Properties predicted by machine learning for possibly hypothetical materials

1. kusachiite (copper bismuthate), at a temperature of 300 K: ML-r²SCAN lattice thermal diffusivity αL 2.24 mm²/s
2. ScV(PO4)2 (space group C2/m, No. 12), at a temperature of 300 K: ML-r²SCAN+U lattice thermal diffusivity αL 5.3 mm²/s
3. Na2CuYF7 (space group Pnma), at 300 K: ML-r²SCAN lattice thermal diffusivity αL 0.48 mm²/s
4. PbBeS2 (space group I-42d, No. 122), at a temperature of 300 K: ML-r²SCAN+rVV10 lattice thermal diffusivity αL 0.91 mm²/s